Na3PtAl3O8 [R-3m] was studied in ML-r²SCAN shifted to the HSE06 gap, where its refractive index at 589 nm (along c) equals 1.77.

ordered Ba$_{0.25}$Sr$_{0.75}$S [No. 65] was studied in ML-r²SCAN+rVV10 shifted to the HSE06 gap, where its refractive index at 589 nm (along c) equals 2.17.

Within ML-r²SCAN+U shifted to the HSE06 gap, Fe$_6$CrBa$_3$SbO$_{17}$ [No. 2] is found to have a refractive index at 589 nm (along c) of 2.17.

Within ML-r²SCAN shifted to the HSE06 gap + SOC, Sr$_2$TeI$_2$ [No. 164] is found to have a refractive index at 589 nm (along c) of 2.12.

Within ML-r²SCAN+rVV10 shifted to the HSE06 gap, MoWSe$_2$S$_2$ [No. 164] is found to have a refractive index at 589 nm (along c) of 3.30.

Within ML-r²SCAN+rVV10 shifted to the HSE06 gap, ZnC$_4$N$_6$ [No. 62] is found to have a refractive index at 589 nm (along c) of 1.71.

Within ML-r²SCAN+rVV10 shifted to the HSE06 gap, K3LuSb2 [P42/nmc] is found to have a refractive index at 589 nm (along c) of 3.04.

Within ML-r²SCAN+rVV10 shifted to the HSE06 gap, SnAg$_8$Te$_6$ [No. 31] is found to have a refractive index at 589 nm (along c) of 3.94.